## AgYCdSeS2 (space group Cmcm, No. 63)
ML-r2SCAN shifted to the HSE06 gap results
predicted absorption onset energy minus bandgap: 0.242 eV

## NaMg2Zn2As3 (space group P321)
ML-r2SCAN shifted to the HSE06 gap results
predicted absorption onset energy minus bandgap: 0.131 eV

## CsI7 (space group Cmcm, No. 63)
ML-r2SCAN+rVV10 shifted to the HSE06 gap results
predicted absorption onset energy minus bandgap: 0.186 eV

## Hf2BaK2S6 (space group C2/m, No. 12)
ML-r2SCAN+rVV10 shifted to the HSE06 gap results
predicted absorption onset energy minus bandgap: 0.608 eV

## CaHfPbF7 (space group C2/m)
ML-r2SCAN shifted to the HSE06 gap results
predicted absorption onset energy minus bandgap: 0.252 eV

## Lu3Sm2SrSb5Se4O12 (space group P1, No. 1)
ML-r2SCAN shifted to the HSE06 gap results
remark: 4f levels left out
predicted absorption onset energy minus bandgap: 0.323 eV

## Cs3Na2Br5 (space group Pc)
ML-r2SCAN+rVV10 shifted to the HSE06 gap results
predicted absorption onset energy minus bandgap: 0.110 eV

## C4H9CdCl2N3O11 (space group P-1, No. 2)
ML-r2SCAN+rVV10 shifted to the HSE06 gap results
predicted absorption onset energy minus bandgap: 0.073 eV

## Ga3Al5O12 (space group Ama2)
ML-r2SCAN+U shifted to the HSE06 gap results
predicted absorption onset energy minus bandgap: 0.216 eV

## Ag2CeRb2Po4 (space group Cmcm, No. 63)
ML-r2SCAN+rVV10 shifted to the HSE06 gap results
predicted absorption onset energy minus bandgap: 0.322 eV

## NiAsO2F (space group P21/m)
ML-r2SCAN shifted to the HSE06 gap results
predicted absorption onset energy minus bandgap: 0.189 eV

## SnZnCaAs2 (space group Cmc2_1, No. 36)
ML-r2SCAN+rVV10 shifted to the HSE06 gap results
predicted absorption onset energy minus bandgap: 0.313 eV

## CuMg31O32 (space group Pm-3m)
ML-r2SCAN shifted to the HSE06 gap results
predicted absorption onset energy minus bandgap: 1.081 eV

## FeYN3 (space group C2/m, No. 12)
ML-r2SCAN shifted to the HSE06 gap results
predicted absorption onset energy minus bandgap: 0.139 eV

## Cs5ScTl3PbBr13 (space group P21/m)
ML-r2SCAN+rVV10 shifted to the HSE06 gap results
predicted absorption onset energy minus bandgap: 0.124 eV

## C4As5N2O3P (space group P2_1/c, No. 14)
ML-r2SCAN+rVV10 shifted to the HSE06 gap results
predicted absorption onset energy minus bandgap: 0.194 eV

## GaK3B4O9 (space group P2_1/m, No. 11)
ML-r2SCAN shifted to the HSE06 gap results
predicted absorption onset energy minus bandgap: 0.648 eV

## LiRb2Si4As5Te2 (space group Cmc2_1, No. 36)
ML-r2SCAN shifted to the HSE06 gap results
predicted absorption onset energy minus bandgap: 0.417 eV

## Ba7Zr2Nb4O21 (space group R-3m)
ML-r2SCAN shifted to the HSE06 gap results
predicted absorption onset energy minus bandgap: 0.304 eV

## tribarium phosphate (Ba3(PO4)2) (space group P2_1/c, No. 14)
ML-r2SCAN shifted to the HSE06 gap results
predicted absorption onset energy minus bandgap: 0.432 eV

## OsMnFr2F8 (space group P312, No. 149)
ML-r2SCAN shifted to the HSE06 gap results
predicted absorption onset energy minus bandgap: 0.992 eV

## V2MgGaBa2Br14 (space group Pmm2, No. 25)
ML-r2SCAN+U shifted to the HSE06 gap results
predicted absorption onset energy minus bandgap: 0.037 eV

## NiTe2O6 (space group Cmcm, No. 63)
ML-r2SCAN shifted to the HSE06 gap results
predicted absorption onset energy minus bandgap: 0.557 eV

## TcGeAs2ClF11 (space group P-1, No. 2)
ML-r2SCAN+rVV10 shifted to the HSE06 gap results
predicted absorption onset energy minus bandgap: 0.098 eV